Machine-learning estimates for possibly hypothetical materials (not calculations).

When O₂Se₂Sr₂Ti (space group P4bm) is calculated with ML-r²SCAN+SOC, the conduction-band spin splitting Δc is 0.0 meV.
We ran ML-r2SCAN on V₂Zn₂Zr (space group I4/mmm) and found that its minimum unscreened plasma energy over polarizations is 2.38 eV.
We ran ML-r2SCAN on CuO₆Rb₂Se₂ (space group P1) and found that its maximum phonon frequency is 851 cm⁻¹.
When AlAuTe₂ (space group P4₂/m) is calculated with ML-r²SCAN+rVV10, the Poisson's coefficient ν is 0.280.
We ran ML-r2SCAN on LaSc3Ga8Fe12 (space group Fmm2) and found that its spectral reflectance R(λ) at 650 nm is 55.8 %.
We ran ML-r²SCAN+rVV10 on At₂La₂Si (space group P-3m1) and found that its predicted direct band gap with SOC is 0.46 eV.
When Al₉GaSn₂ (space group P4/mmm) is calculated with ML-r2SCAN, the width of the hyperbolic region is 0.000 eV.
We ran ML-r²SCAN+rVV10 on BePb₆S₇Tl₈ (space group P-4) and found that its cohesive energy including spin-orbit coupling is 2.79 eV per atom.
We ran ML-r2SCAN on Co5Ni3B4 (space group Amm2) and found that its cohesive energy (E_coh) is 5.36 eV per atom.
We ran ML-r2SCAN on Cu2HgSnSe4 (space group P-3m1) and found that its energy gain of the FM state over the most stable alternative spin configuration is -4 meV per magnetic atom.
When H₃La₂O₉Sb₃ (space group Pnma) is calculated with ML-r²SCAN+SOC, the conduction-band spin splitting Δc is 0.0 meV.
When La₆Mg₆Pd₃Zn (space group P-62m) is calculated with ML-r2SCAN, the localized surface plasmon resonance quality factor −ε1/ε2 at 633 nm is 0.59.
We ran ML-r²SCAN+rVV10 shifted to the HSE06 gap on CuFH₁₀N₆O₁₂ (space group P-1) and found that its direct absorption onset at α = 10 μm⁻¹ is 4.06 eV.
We ran ML-r2SCAN on GaNaO₄Zr (space group Pmc2₁) and found that its energy offset between the first and second valence bands is 0.001 eV.
We ran ML-r²SCAN+U shifted to the HSE06 gap on Al₃CsF₁₈Fr₂Ge₃ (space group P2) and found that its static refractive index n(0) is 1.508.
We ran ML-r²SCAN+rVV10 and r²SCAN on FAs (space group P-62m) and found that its square of the largest thickness-shear coupling factor k is 5.3 %.